Machine-learning estimates, not calculations

tetragonal MgF2(100) on a tetragonal ZrO2(101) substrate / surrogate r²SCAN+rVV10 / work of separation 1.14 J m-2
cubic Cu3Au(110) on a monoclinic Pt3Si(110) substrate / surrogate r²SCAN+rVV10 / work of separation 3.13 J m-2